Machine-learning estimates for real and hypothetical materials (not calculations).

compound & space group & method & remark & result \\
\hline
Ge₀.₅₃₁₂₅Si₀.₄₆₈₇₅/Ge₀.₈₄₃₇₅Si₀.₁₅₆₂₅ heterojunction, (001) orientation, at the in-plane lattice constant of Ge & - & ML-HSE06 with spin–orbit coupling & this method failed a lab check & hole barrier from the first layer into the second -0.17 eV \\
NaRb₃Se₂H₂I₂ & R3m, no. 160 & ML-r2SCAN+rVV10 & - & bulk modulus 13.0 GPa \\